{"compound": "GdTi2Fe4O13", "space_group": "Pca21", "method": "ML-r²SCAN+U shifted to the HSE06 gap", "refractive index n (λ → ∞)": 2.7}
{"compound": "Sc3Ru3MnGe2", "space_group": "P-62m", "method": "ML-r2SCAN", "rms electron group velocity at E_F [×10⁵ m/s]": 3.7}